| formula | method | unrelaxed work of adhesion [J m-2] |
|---|---|---|
| α-In2Se3 monolayer (octahedral In down) supported on Mo(110) | ML-r²SCAN+rVV10 | 5.2 |
| monolayer MoS2 on ZrC(100) | ML-r²SCAN+rVV10 | 0.6 |
| HfSe2 monolayer supported on TiN(100) | ML-r²SCAN+rVV10 | 0.9 |
| monolayer BiOI on Td-WTe2 | ML-r²SCAN+rVV10 | 0.2 |
| h-BN monolayer supported on In(001) | ML-r²SCAN+rVV10 | 0.3 |
| monolayer Bi2Te3 on Ag(100) | ML-r²SCAN+rVV10 | 0.8 |
| phosphorene monolayer supported on TaN(100) | ML-r²SCAN+rVV10 | 3.0 |
| monolayer SnS on Re(0001) | ML-r²SCAN+rVV10 | 2.7 |